Estimated by a model fitted to DFT

bulk 2H-WS2, K_W-Li_i complex; surrogate HSE06 (remark: shallow levels aren't counted); -1/-2 thermodynamic level (from VBM): 0.6 eV
bulk hexagonal BN, first-neighbour pair formed by Na substituting for B and an interstitial Be atom; ML-predicted HSE06; pair binding energy (Na_B(-2) + Be_i(0) → Na_B–Be_i(-2)): 1.88 eV
wurtzite GaN, complex of a Li atom occupying a Ga site and an O atom at an interstitial site; ML-HSE06; energy released by the reaction Li_Ga(0) + O_i(0) → Li_Ga–O_i(0): 2.05 eV
β-Ga2O3, As_O–V_O complex in charge state -1; ML-estimated HSE06; energy barrier for diffusion (excluding formation): 3.86 eV
alpha-quartz SiO2, one N atom in an interstitial position directly beside an extra N atom between lattice sites; ML-predicted HSE06 (remark: shallow levels aren't counted); thermodynamic charge transition level (0/-2) from the valence band: 5.56 eV
ZB GaAs, Cu on the Ga site paired with an extra, interstitial Ni atom; surrogate HSE06 (remark: shallow levels aren't counted); energy of the 0/-1 transition above the valence band top: 0.7 eV
C (Fd-3m), interstitial Cr diffusion, diamond-cubic, charge +1; estimated r2SCAN; diffusion barrier: 2.01 eV
Mo, S_Mo with a neighbouring V_Mo, bcc; ML-predicted r2SCAN; long-range migration barrier: 1.42 eV
Ni (Fm-3m), B_Ni + V_Ni complex, fcc; surrogate r2SCAN; long-range migration barrier: 1.12 eV
β-Si3N4, Lu at the Si position paired with a vanadium interstitial; ML-estimated hybrid DFT (HSE06); E_b (> 0 is attractive) for Lu_Si¹⁻ + vanadium_i²⁺ -> (Lu_Si–vanadium_i)¹⁺: 1.7 eV
HfZrO4 (Pc), mobile interstitial Sc [+1], ordered ferroelectric; ML-r2SCAN; diffusion barrier: 2.11 eV
SiC (F-43m), 0 state of Cr_C–V_C pair, 3C; ML-estimated r2SCAN; migration energy: 5.43 eV
bromellite (BeO), Fe_Be substitutional defect paired with a single Ta atom replacing Be at nearest-neighbour distance; ML-predicted HSE06; binding energy evaluated at the valence band's top: -2.68 eV
wurtzite AlN, As on N's site next to interstitial N; ML-HSE06 (remark: shallow levels aren't counted); position of the +1/0 level above the VBM: 2.39 eV
sinoite (Si2N2O), Zn replacing a Si atom next to a V_N vacancy; ML-HSE06; binding energy (Fermi level at the valence band's top): 2.33 eV
zinc-blende ZnTe, 0 state of Fe atom at an interstitial site; surrogate r2SCAN; diffusion barrier: 0.55 eV
monoclinic HfO2, interstitial I [-1]; ML-estimated r2SCAN; long-range migration barrier: 1.69 eV
zircon, ZrSiO4, P_Si-Re_Si complex; ML-HSE06 (remark: shallow levels aren't counted); position of the 0/-1 level above the VBM: 5.43 eV
zinc-blende AlAs, F on As's site next to Nb on Al's site; ML-predicted HSE06; binding energy (positive if they attract) (F_As(-1) + Nb_Al(0) → F_As–Nb_Al(-1)): 1.3 eV
zinc-blende GaSb (F-43m), As on Ga's site next to interstitial H; estimated HSE06; binding energy for all-neutral constituents: 1.06 eV
quartz-type GeO2, complex of a Ge vacancy and a Co_i interstitial; ML-predicted HSE06 (remark: shallow levels aren't counted); transition level above valence band (+1/0): 2.87 eV
theta-Al2O3, Si_Al-Cu_i pair; ML-HSE06 (remark: shallow levels aren't counted); ε(+4/+3) above the valence band maximum: 0.06 eV
fluorite CaF2, Al on Ca's site next to Y on Ca's site; ML-predicted HSE06 (remark: shallow levels aren't counted); ε(+2/0) − E_V: 8.04 eV
monoclinic ZrO2 (P21/c), complex of a Ca_Zr substitution and phosphorus in place of one zirconium atom; ML-estimated HSE06; complex binding energy for total charge -3: 0.11 eV